Estimates for ideal, clean interfaces

Formula, Functional, Remark, Result
TaAs(103)/CoPt(101) junction, ML-predicted r2SCAN+rVV10, -, work of separation (WoS) 2.8 J/m^2
MoSi2(101)/SrMg2Bi2(0001) junction, ML-predicted r2SCAN+rVV10, this method failed a lab check: work of separation, work of separation (WoS) 1.4 J/m^2
CoGa(110)/tetragonal PbTiO3(100) junction, ML-predicted r2SCAN+rVV10, this method failed a lab check: work of separation, work of separation (WoS) 1.3 J/m^2
NbTe4(111)/PbI2(0001) junction, ML-predicted r2SCAN+rVV10, this method failed a lab check: work of separation, work of separation (WoS) 0.2 J/m^2
Fd-3m Si(100) on Pm-3m Na3OCl(100), ML-predicted r2SCAN+rVV10, -, work of separation (WoS) 1.8 J/m^2
NbIr(100)/body-centered cubic W(111) junction, ML-predicted r2SCAN+rVV10, -, work of separation (WoS) 6.1 J/m^2
LiPb(10-11)/RhTe(10-11) junction, ML-predicted r2SCAN+rVV10, -, work of separation (WoS) 1.8 J/m^2
P6/mmm HfB2(0001) on Fm-3m Ir2P(110), ML-predicted r2SCAN+rVV10, -, work of separation (WoS) 5.6 J/m^2
CuSe2(010)/Ti(0001) junction, ML-predicted r2SCAN+rVV10, -, work of separation (WoS) 4.1 J/m^2
Os(0001) in contact with BaSO4(100), ML-predicted r2SCAN+rVV10, this method failed a lab check: a work of adhesion's change between two substrates, interfacial cleavage energy 0.6 J/m^2
RuAl(110) in contact with O-terminated PtCoO2(01−11), ML-predicted r2SCAN+rVV10, "this method has passed no lab check, and failed one on pairs that react", interfacial cleavage energy 2.9 J/m^2
NiSi2(111)/Ta2Ni(211) junction, ML-predicted r2SCAN+rVV10, -, work of separation (WoS) 4.3 J/m^2
Tl(0001) on ZrO2(001) (baddeleyite structure), ML-predicted r2SCAN+rVV10, this method failed a lab check: a work of adhesion's change between two substrates, interfacial cleavage energy 0.5 J/m^2
La2BiO2(101)/CoGe(110) junction, ML-predicted r2SCAN+rVV10, -, work of separation (WoS) 1.7 J/m^2
MoP(10-10)/PbZrO3(001) junction, ML-predicted r2SCAN+rVV10, this method failed a lab check: work of separation, work of separation (WoS) 1.1 J/m^2
Ta3B2(100)/Y2C(0001) junction, ML-predicted r2SCAN+rVV10, -, work of separation (WoS) 3 J/m^2
Co2AlSi2(01-11)/Pt2Si3(0001) junction, ML-predicted r2SCAN+rVV10, -, work of separation (WoS) 2.6 J/m^2
YH2(111)/A15 W(111) junction, ML-predicted r2SCAN+rVV10, -, work of separation (WoS) 3.2 J/m^2
Ca2GeO4(100)/AgCd2GaS4(110) junction, ML-predicted r2SCAN+rVV10, -, work of separation (WoS) 0.6 J/m^2
Pd4Se(001)/HoHg(110) junction, ML-predicted r2SCAN+rVV10, -, work of separation (WoS) 3.5 J/m^2
K2S(111)/Mg3Sb2(0001) junction, ML-predicted r2SCAN+rVV10, -, work of separation (WoS) 0.8 J/m^2
LiZnN(110)/trigonal SiO2(10-11) junction, ML-predicted r2SCAN+rVV10, -, work of separation (WoS) 2 J/m^2
Pt(100)/Tb2O2Te(103) junction, ML-predicted r2SCAN+rVV10, this method failed a lab check: work of separation, work of separation (WoS) 2.2 J/m^2
NbIr(101)/SnSb2Te4(0001) junction, ML-predicted r2SCAN+rVV10, this method failed a lab check: work of separation, work of separation (WoS) 1.6 J/m^2
Pnma K2SO4(100) on R-3m Ba3P2O8(0001), ML-predicted r2SCAN+rVV10, -, work of separation (WoS) 0.7 J/m^2
Bi3Se4(0001)/MgO(100) junction, ML-predicted r2SCAN+rVV10, this method failed a lab check: work of separation, work of separation (WoS) 0.3 J/m^2
Ge(110)/NdRhO3(001) junction, ML-predicted r2SCAN+rVV10, -, work of separation (WoS) 2.1 J/m^2
MoC(10-11)/Ir2P(110) junction, ML-predicted r2SCAN+rVV10, -, work of separation (WoS) 4.2 J/m^2
Fe(110) on Ti-ended CaTiO3(010) (orthorhombic perovskite structure), ML-predicted r2SCAN+rVV10, this method failed a lab check: a work of adhesion's change between two substrates, interfacial cleavage energy 2 J/m^2
Sr2Si(001)/GdTaO4(001) junction, ML-predicted r2SCAN+rVV10, -, work of separation (WoS) 0.9 J/m^2
ZrMo2(110)/Rh2O3(001) junction, ML-predicted r2SCAN+rVV10, this method failed a lab check: work of separation, work of separation (WoS) 5.6 J/m^2
P63/mmc C(0001) on P213 CoSi(100), ML-predicted r2SCAN+rVV10, -, work of separation (WoS) 0.4 J/m^2